Estimates for ideal, clean interfaces

Crystal, Theory, Remark, Interfacial work of separation [J m⁻²]
Li(100) (Im-3m)/TmTl(110) (Pm-3m) stack, ML-estimated r2SCAN+rVV10, -, 1.4
GaSb(110) (F-43m)/Cs2GeF6(111) (Fm-3m) stack, ML-estimated r2SCAN+rVV10, -, 0.2
NbN(10-11) (P-6m2)/PtGe2(010) (Pnnm) stack, ML-estimated r2SCAN+rVV10, -, 2.9
Ag2ZnSnS4(001) (I-42m)/SiO2(001) (P4_32_12) stack, ML-estimated r2SCAN+rVV10, -, 1.1
La10Si8O3(10-10) (P6/mmm)/Ir(111) (Fm-3m) stack, ML-estimated r2SCAN+rVV10, -, 3.9
P63/mmc Os(10-11) on P6/mmm MgB2(10-11), ML-estimated r2SCAN+rVV10, -, 4.5
Pt(110) (Fm-3m)/Ba3SnO(111) (Pm-3m) stack, ML-estimated r2SCAN+rVV10, -, 3.4
TiAl3(101) (I4/mmm)/CaH2(001) (Pnma) stack, ML-estimated r2SCAN+rVV10, this method failed a lab check: work of separation, 1.2
Ge2Sb2Te5(0001) (P-3m1)/MoSe2(0001) (P6_3/mmc) stack, ML-estimated r2SCAN+rVV10, -, 0.3
R-3m Sb(01-15) on P63/mmc Ru(10-11), ML-estimated r2SCAN+rVV10, -, 2.8
FePd(001) (P4/mmm)/CuI(100) (F-43m) stack, ML-estimated r2SCAN+rVV10, this method failed a lab check: work of separation, 1.9
InP(100) (F-43m)/KDyS2(10-14) (R-3m) stack, ML-estimated r2SCAN+rVV10, -, 0.8
HfSi2(001) (Cmcm)/HfO2(110) (Pca2_1) stack, ML-estimated r2SCAN+rVV10, this method failed a lab check: work of separation, 1.5
Cmcm YGe3(010) on Fm-3m Pd(110), ML-estimated r2SCAN+rVV10, -, 4.6
Mo3Te4(10-11) (R-3)/Rb2PtCl6(100) (Fm-3m) stack, ML-estimated r2SCAN+rVV10, this method failed a lab check: work of separation, 0.4
Ir3Ge7(110) (Im-3m)/V(110) (Im-3m) stack, ML-estimated r2SCAN+rVV10, -, 4.2